Rough figures, taken from calculations and perturbed at random

GeO2 in P3121, P migration by the interstitial mechanism, α-quartz, charge -1 / approximate HSE06 (remark: In r2SCAN a form with the displaced host atom further from the guest, or the host further rearranged, lies up to 0.3 eV below the lowest compact form) / kinetic barrier to long-range diffusion (in all three dimensions) 2.42 eV